Nd2CoPtO6 (P21/c, monoclinic) | ML-HSE06 (remark: 4f levels left out) | estimated electronic band gap: 3.3 eV
film of tetragonal Pt2Si(112) on rhombohedral WS2(0001) | ML-r²SCAN+rVV10 with HSE06 band edges (remark: this method failed a lab check) | electron barrier height: 0.8 eV
tungsten, single selenium impurity atom | ML-r2SCAN | solution energy relative to the elemental solute: 3.0 eV
amorphous SiO2/HfO2 with a mixed-oxide dipole layer (75% Pr, 25% Hg) | ML-r2SCAN (remark: a learned potential made the glass; this method failed a lab check; the HfO2 is largely crystalline) | Vth shift: -0.78 V
TaNi3Te2As6 (P21, monoclinic) | ML-r2SCAN | G: 53 GPa
Rh2CuAl4 (P4/mmm, tetragonal) | ML-r2SCAN | electron-phonon resistivity at 300 K: 10 μΩ·cm
Cs3Rb9Tl4Sb8 (C2/m), (20-1) surface | ML-r²SCAN+rVV10 | surface energy per unit area: 0.3 J/m2
Be13C5N2 (Pm), Be migration by the vacancy mechanism, charge: 2, path: the easiest | ML-r²SCAN on a learned potential's paths | barrier height for migration: 0.9 eV
CuAuGa2Te4 (Pc, monoclinic), temperature: 300 | ML-r2SCAN | isotopically pure average lattice thermal conductivity at 300 K (r2SCAN, BTE): 1.2 W m-1 K-1
NaAgFe2S4 (I-4), Na vacancy | ML-r²SCAN with HSE06 band edges (remark: further charges may be stable) | (0/-) CTL above the VBM: 0.4 eV
CsRbAs2S4 (C2), Rb and Cs on each other's sites, charge: 0 | ML-r²SCAN+rVV10 | formation energy of a pair of neighbouring anti-site defects: 0.1 eV
Ag5As2O8F5 (P-4m2, tetragonal) | ML-r²SCAN+rVV10 | ΔEf: -1.0 eV atom⁻¹
Zn2Sn2As3P (C2), P vacancy | ML-HSE06 (remark: further charges may be stable) | (+/0) CTL above the VBM: 0.4 eV
GaP/AlAs0.8125P0.1875 on GaAs0.25P0.75(001) | ML-HSE06 + SOC (remark: this method failed a lab check) | Ev(first layer) - Ev(second layer): 0.1 eV
Ag6AlO8 (Fm-3m, cubic), (111) slab | ML-r2SCAN | surface energy per unit area: 0.6 J/m2
amorphous Ge24S17Zn46Se13 | ML-r²SCAN with HSE06's shift (remark: a learned potential made the glass; this method failed a lab check) | estimated Tauc band gap: 1.3 eV